Estimates from a network trained on simulations for possibly hypothetical materials:

scandium indium antimonide Sc3InSb5 (R3m) | ML-r²SCAN+rVV10 | predicted VBM–CBM gap: 0.0 eV